Estimates from a network trained on simulations for known or invented materials (not calculations)

[ML-r2SCAN] Ge2GaZn3 (Cm): shear modulus = 29.8 GPa
[ML-r2SCAN] lanthanum copper germanide LaCuGe3 (I4mm): shear modulus = 31.3 GPa
[ML-r2SCAN] Th-V-Mg compound ThV2Mg3 (P6/mmm): shear modulus = 38.0 GPa
[ML-r2SCAN] Ca-Rh compound Ca3Rh4 (Cmcm): shear modulus = 33.4 GPa
[ML-r2SCAN] Ni-Hg compound NiHg4 (Im-3m): shear modulus = 26.7 GPa
[ML-r2SCAN] samarium europium beryllium oxide Sm2EuBeO5 (P2_1/c): shear modulus = 76 GPa
[ML-LDA] Sr-Au-Cd compound Sr2Au3Cd5 (Ibam): shear modulus = 14.4 GPa
[ML-r2SCAN] strontium silver antimonide SrAg4Sb2 (P4_2/mnm): shear modulus = 23.4 GPa
[ML-r2SCAN] Al-Pt compound Al3Pt5 (R-3m): shear modulus = 70 GPa
[ML-r2SCAN] Mg-Mn-Bi-Al compound MgMnBiAl (I-4m2): shear modulus = 20.2 GPa
[ML-r2SCAN] CaPdAl (Pbcm): shear modulus = 32.2 GPa
[ML-r2SCAN+U] SiNiO3 (Pm-3m): shear modulus = 118 GPa